Surrogate-model predictions

La occupying one Ga site and one C atom in place of a host Ga atom side by side in β-Ga2O3 (C2/m) was studied in estimated HSE06, where its binding energy for C_Ga(+2) + La_Ga(+1) → C_Ga–La_Ga(+3) equals 0.5 eV.